Rough figures, taken from calculations and perturbed at random.

The value we adopt for the approximate HSE06 + spin-orbit coupling electron barrier from the first layer into the second of Hg0.6875Cd0.3125S/CdS on Hg0.6875Mg0.3125S(001) is 0.70 eV.
Note that the approximate HSE06 + spin-orbit coupling electron barrier from the first layer into the second for the ZnS1−xTex (x = 0.6875)–Zn0.375Cd0.625S0.3125Se0.6875 heterointerface, pseudomorphic on InP(110) is -0.97 eV.
What does approximate HSE06 + spin-orbit coupling give for the electron barrier from the first layer into the second of the MgS1−xTex (x = 0.0625)–Zn0.8125Mg0.1875S0.6875Te0.3125 heterointerface, pseudomorphic on GaAs(001)? -0.6 eV.
At the approximate HSE06 + spin-orbit coupling level, the electron barrier from the first layer into the second for the ZnxMg1−xSe (x = 0.8125)–ZnSe heterointerface, pseudomorphic on GaAs(001) is 0.0 eV.
Density functional theory with approximate HSE06 + spin-orbit coupling puts the electron barrier from the first layer into the second for the Si1−xGex (x = 0.15625)–Si1−xGex (x = 0.40625) heterointerface, pseudomorphic on Si0.75Ge0.25(110) at about 0.04 eV.
Method: approximate HSE06 + spin-orbit coupling; property: electron barrier from the first layer into the second; structure: the AlAs0.0625P0.6875Sb0.25–Ge heterointerface, pseudomorphic on GaAs(110) (remark: this method failed a lab check: barrier for electrons); value: about 0.05 eV.
Note that the approximate HSE06 + spin-orbit coupling electron barrier from the first layer into the second for the Ge–In0.4375Al0.125Ga0.4375P heterointerface, pseudomorphic on GaAs(110) (remark: this method failed a lab check: barrier for electrons) is about 0.5 eV.
Density functional theory with approximate HSE06 + spin-orbit coupling puts the electron barrier from the first layer into the second for the In0.6875Al0.3125As0.3125P0.6875–Al0.3125Ga0.6875As0.875P0.125 heterointerface, pseudomorphic on In0.625Al0.375P(001) at 0.02 eV.
The short answer is that the approximate HSE06 + spin-orbit coupling electron barrier from the first layer into the second for the InxGa1−xP (x = 0.375)–AlAs heterointerface, pseudomorphic on AlAs(001) is 0.0 eV.
Method: approximate HSE06 + spin-orbit coupling; property: electron barrier from the first layer into the second; structure: the In0.25Al0.5625Ga0.1875Sb–CdS0.125Se0.25Te0.625 heterointerface, pseudomorphic on MgSe0.5Te0.5(110) (remark: this method failed a lab check: barrier for electrons); value: about -0.83 eV.
